Sr$_2$Ni$_{12}$Ge$_5$ (#166); ML-r²SCAN; daylight transmittance of a 10 nm film 32 %
Sr$_3$BaPd (#12); ML-r²SCAN; daylight transmittance of a 10 nm film 55 %
ScPd$_2$Al$_2$ (#129); ML-r²SCAN; daylight transmittance of a 10 nm film 38 %
AgMg4Al2 (P-6m2); ML-r²SCAN; daylight transmittance of a 10 nm film 13 %
Y5Pd2Cd (P-1); ML-r²SCAN; daylight transmittance of a 10 nm film 34 %
NiGe$_4$ (#68); ML-r²SCAN; daylight transmittance of a 10 nm film 11 %
Ni$_3$Zn$_{13}$ (#38); ML-r²SCAN; daylight transmittance of a 10 nm film 20 %
TiCu$_5$Rh$_6$ (#71); ML-r²SCAN; daylight transmittance of a 10 nm film 18 %
Ta$_5$W$_8$C$_{10}$ (#187); ML-r²SCAN; daylight transmittance of a 10 nm film 21 %
MgTiNiP$_2$ (#119); ML-r²SCAN; daylight transmittance of a 10 nm film 30 %
Sc$_3$TiPd$_{12}$ (#123); ML-r²SCAN; daylight transmittance of a 10 nm film 11 %
Ba$_2$SrFe$_3$As$_6$Ru$_3$ (#119); ML-r²SCAN; daylight transmittance of a 10 nm film 33 %
ScNi$_4$Ge$_8$ (#139); ML-r²SCAN; daylight transmittance of a 10 nm film 17 %
ScCoMn$_4$ (#160); ML-r²SCAN; daylight transmittance of a 10 nm film 21 %
Nb$_3$AlC$_2$ (#194); ML-r²SCAN; daylight transmittance of a 10 nm film 15 %
LiAg5Au4 (Pmn21); ML-r²SCAN; daylight transmittance of a 10 nm film 56 %
HoNi₂Ga₂ intermetallic (P-3m1); ML-r²SCAN; daylight transmittance of a 10 nm film 34 %
ThIn$_7$Cu$_{21}$Ge$_{28}$Mo$_{14}$C (#115); ML-r²SCAN; daylight transmittance of a 10 nm film 17 %
Sr6La5Ag (Cmmm); ML-r²SCAN; daylight transmittance of a 10 nm film 39 %
Ca$_2$AlZn$_7$Ga$_4$ (#188); ML-r²SCAN; daylight transmittance of a 10 nm film 15 %
Ca$_4$Mg$_8$Zn$_2$Ge$_9$Au (#123); ML-r²SCAN; daylight transmittance of a 10 nm film 33 %
Sc$_{10}$Al$_4$Pd$_3$Au$_8$ (#17); ML-r²SCAN; daylight transmittance of a 10 nm film 29 %
ZnV3Mo8 (Cmmm); ML-r²SCAN; daylight transmittance of a 10 nm film 14 %
Ta$_2$Pd$_2$C (#164); ML-r²SCAN; daylight transmittance of a 10 nm film 25 %
Mg$_2$TiCu$_2$ (#65); ML-r²SCAN; daylight transmittance of a 10 nm film 23 %
LiMn$_2$Al (#225); ML-r²SCAN; daylight transmittance of a 10 nm film 34 %
Er3Ag3Sn8 (Immm); ML-r²SCAN; daylight transmittance of a 10 nm film 17 %
Mg$_3$PdSi$_{12}$ (#123); ML-r²SCAN; daylight transmittance of a 10 nm film 14 %
ZrSc$_8$Ti$_2$Nb$_2$Al$_2$C$_5$ (#187); ML-r²SCAN; daylight transmittance of a 10 nm film 31 %
Y3CuMg4 (P4/mmm); ML-r²SCAN; daylight transmittance of a 10 nm film 30 %
Sc$_4$Rh$_3$Pd (#123); ML-r²SCAN; daylight transmittance of a 10 nm film 47 %
TaPdCu$_2$ (#123); ML-r²SCAN; daylight transmittance of a 10 nm film 25 %